We used a machine-learned model to estimate what the named method would give for every value below; these are not calculations or measurements. Some random noise has been added.

Result for the Pt(111)/ReO3(110) (rhenium trioxide structure) boundary decorated with an amount of H equivalent to 0.29 ML (remark: not checked against measurements), estimated r2SCAN level, impurity-modified work of separation: 0.32 J/m².
Turning to a layer of Ru(0001) on a substrate of rock salt-type MgO(110) with H at an areal density of 12.9 nm^-2 sandwiched between them (remark: not checked against measurements), the estimated r2SCAN relaxed work of separation amounts to 1.28 J/m2.
In the case of the Cu(001)/VSi-ended A15-type V3Si(001) interface after the addition of 0.46 ML of Cl (remark: this method has passed no lab check, and failed one on pairs that react), the relaxed separation energy per unit area from estimated r2SCAN+rVV10 is about 0.6 J/m².
Here the separation energy per unit area (after relaxation, impurity kept on the side that minimizes the energy) for the Al3Sc(111)/TiSi(001) (FeB structure) interface after the addition of B impurities at 5.0e14 cm⁻² (remark: this method has passed no lab check, and failed one on pairs that react) is given by estimated r2SCAN+rVV10 as about 2.7 J/m2.
Within estimated r2SCAN, the relaxed work of separation (cost per unit area of detaching the film, with the impurity on the more favourable face) for the Y(0001)/Mo-ended Mo2B(001) (CuAl2 structure) interface with 5.4e14 B atoms per square centimetre (remark: not checked against measurements) comes to about 3.5 J/m2.
We consider Pb(111)/Si-ended RuSi(111) (caesium chloride structure) with a sheet density of 5.9e14 S atoms per cm² between film and substrate (remark: this method has passed no lab check, and failed one on pairs that react), for which the estimated r2SCAN+rVV10 separation energy per unit area (after relaxation, impurity kept on the side that minimizes the energy) is 0.8 J/m².
Note on the Al(111)-on-MgB-ended MgB2(10-14) (aluminium diboride structure) interface carrying 10.7 F atoms per square nanometre (remark: this method has passed no lab check, and failed one on pairs that react): relaxed separation work (lower of the values for leaving the impurity on the film or on the substrate) with estimated r2SCAN+rVV10 is 0.9 J/m².
